At the ML-r²SCAN and r²SCAN+rVV10 level, NaSr5GeSe5 (Cm) shows a static permittivity of 12.0.

At the ML-PBEsol+U level, AlV2O6 (P42/mnm) shows a static permittivity of 76.